# ML estimates for materials that may not exist

Formula & Space group & System & Functional & Specific surface energy [J/m^2] \\
\hline
Mg3Rh3Zn & Cmmm & (201) surface & ML-r²SCAN & 1.54 \\